Estimates for ideal, clean interfaces

At the estimated r²SCAN+rVV10 level, Cmc21 Cs2S3(110) on R-3m NaLuS2(10-14) shows an interfacial work of separation of 0.4 J/m².
At the estimated r²SCAN+rVV10 level, orthorhombic ScGe (001) grown on MAX-phase Zr2InN (0001) shows an interfacial work of separation of 2.8 J/m².
At the estimated r²SCAN+rVV10 level, orthorhombic YGe3 (001) grown on hexagonal Ba4Ta2O9 (0001) (remark: this method failed a lab check: work of separation) shows an interfacial work of separation of 0.7 J/m².
According to estimated r²SCAN+rVV10, P42/mnm ZnF2(101) on Pnma NdRhO3(011) has an interfacial work of separation of 1.6 J/m².
At the estimated r²SCAN+rVV10 level, cubic BaNbO3 (110) grown on trigonal CaZn2P2 (0001) (remark: this method failed a lab check: work of separation) shows an interfacial work of separation of 0.7 J/m².
According to estimated r²SCAN+rVV10, cubic Nb3Ge (100) grown on rhombohedral Pt3Te4 (0001) has an interfacial work of separation of 2.2 J/m².
At the estimated r²SCAN+rVV10 level, C2/m TaSb2(10-1) on Pnma Ni2Si(001) shows an interfacial work of separation of 2.5 J/m².
According to estimated r²SCAN+rVV10, tetragonal W2B (001) grown on defect chalcopyrite ZnAl2Se4 (001) (remark: this method failed a lab check: work of separation) has an interfacial work of separation of 2.3 J/m².
According to estimated r²SCAN+rVV10, tetragonal Sr2ZnN2 (001) grown on tetragonal AlInP2 (100) [zincblende (110)] has an interfacial work of separation of 1.1 J/m².
At the estimated r²SCAN+rVV10 level, cubic CoGa (110) grown on SiO2 (100) [P41212] (remark: this method failed a lab check: work of separation) shows an interfacial work of separation of 2.1 J/m².
According to estimated r²SCAN+rVV10, fcc Pd (110) grown on tetragonal KN3 (100) (remark: this method failed a lab check: work of separation) has an interfacial work of separation of 0.8 J/m².
At the estimated r²SCAN+rVV10 level, cubic Mo3Ga (111) grown on trigonal MgI2 (0001) (remark: this method failed a lab check: work of separation) shows an interfacial work of separation of 0.8 J/m².
At the estimated r²SCAN+rVV10 level, fcc Pt (100) grown on cubic Si (100) (remark: this method failed a lab check: work of separation) shows an interfacial work of separation of 5.7 J/m².
At the estimated r²SCAN+rVV10 level, cubic TiN (100) grown on trigonal Li2CeN2 (0001) (remark: this method failed a lab check: work of separation) shows an interfacial work of separation of 1.3 J/m².
At the estimated r²SCAN+rVV10 level, cubic LaZn (111) grown on cubic Ir (111) shows an interfacial work of separation of 3.6 J/m².
According to estimated r²SCAN+rVV10, marcasite-type CuSe2 (101) grown on rhombohedral CuFeO2 (01-12) (remark: this method failed a lab check: work of separation) has an interfacial work of separation of 0.7 J/m².
According to estimated r²SCAN+rVV10, the Al (001)/W5Si3-type W5Si3 (101) interface (remark: this method has passed no lab check, and failed one on pairs that react) has an interfacial work of separation of 3.2 J/m².
According to estimated r²SCAN+rVV10, C15 ZrW2 (110) grown on monoclinic Cu2SiSe3 (010) (remark: this method failed a lab check: work of separation) has an interfacial work of separation of 3.6 J/m².
At the estimated r²SCAN+rVV10 level, B2 TiTc (111) grown on rhombohedral Ga2O3 (0001) (remark: this method failed a lab check: work of separation) shows an interfacial work of separation of 2.9 J/m².
According to estimated r²SCAN+rVV10, orthorhombic Cr3C2 (001) grown on tetragonal TiAl (110) has an interfacial work of separation of 4.6 J/m².
At the estimated r²SCAN+rVV10 level, monoclinic Pt3Si (11-1) grown on rhombohedral GeSb2Te4 (0001) (remark: this method failed a lab check: work of separation) shows an interfacial work of separation of 1.2 J/m².
According to estimated r²SCAN+rVV10, cubic LaMg (110) grown on orthorhombic AgCuS (110) (remark: this method failed a lab check: work of separation) has an interfacial work of separation of 2.2 J/m².
According to estimated r²SCAN+rVV10, rock-salt KH (100) grown on scheelite-type SrZnF4 (001) has an interfacial work of separation of 0.5 J/m².
According to estimated r²SCAN+rVV10, P63/mcm Zr5Al3C(10-11) on Pm-3m FeRh(110) has an interfacial work of separation of 3.3 J/m².